Rough figures, taken from calculations and perturbed at random.

Density functional theory with approximate r2SCAN meta-GGA puts the metastable transition level above valence band (-1/-2) for P on Si's site next to interstitial H in HfSiO4 (I41/amd) at 4.25 eV.
The approximate r2SCAN meta-GGA value of the metastable transition level above valence band (-2/-3) for the B(Be)-Li(Be) complex in wurtzite beryllium oxide (P6_3mc) is about 8.5 eV.
Approximate HSE06 hybrid DFT metastable transition level above valence band (0/-1) for the F(O)-Si(Hf) complex in o-hafnium oxide (Pca2_1): about 4.9 eV.
The entry for a vacancy of C next to interstitial H in 3C-SiC (F-43m) (remark: the atom fills the vacancy) records the approximate HSE06 hybrid DFT metastable transition level above valence band (+3/+2) as about 1.64 eV.
